Machine-learning estimates, not calculations

{"formula": "monoclinic HfO2", "case": "nearest-neighbour pair of Y at a site normally held by Hf and the Mn interstitial", "xc": "ML-predicted HSE06", "pair binding energy at total charge +3 [eV]": 1.16}